Estimated by a model fitted to DFT

| compound | functional | remark | result |
|---|---|---|---|
| Cmcm Pd3S(001) on I4/mmm In(110) | ML-estimated r²SCAN+rVV10 | - | interface separation energy 2.6 J m-2 |
| tetragonal FeNi(101) on a cubic GaN(110) substrate | ML-estimated r²SCAN+rVV10 | this method failed a lab check: work of separation | interface separation energy 2.8 J m-2 |
| I4/mcm W2B(001) on Fm-3m Ag(100) | ML-estimated r²SCAN+rVV10 | - | interface separation energy 3.4 J m-2 |
| hexagonal MnAs(10-10) on an orthorhombic ZrTe5(010) substrate | ML-estimated r²SCAN+rVV10 | - | interface separation energy 0.3 J m-2 |
| Zr(0001) deposited on polar orthorhombic hafnia-structured HfO2(110) | ML-estimated r²SCAN+rVV10 | this method failed a lab check: a work of adhesion's change between two substrates | work of interfacial separation per unit area 2.4 J m-2 |
| cubic CsPbF3(110) on an orthorhombic BaB2Se6(001) substrate | ML-estimated r²SCAN+rVV10 | - | interface separation energy 0.3 J m-2 |
| cubic SrTl(110) on a tetragonal AgGaSe2(110) substrate | ML-estimated r²SCAN+rVV10 | this method failed a lab check: work of separation | interface separation energy 1.3 J m-2 |
| tetragonal Ag2BaGeS4(100) on an InSe(0001) (P63/mmc) substrate | ML-estimated r²SCAN+rVV10 | - | interface separation energy 0.3 J m-2 |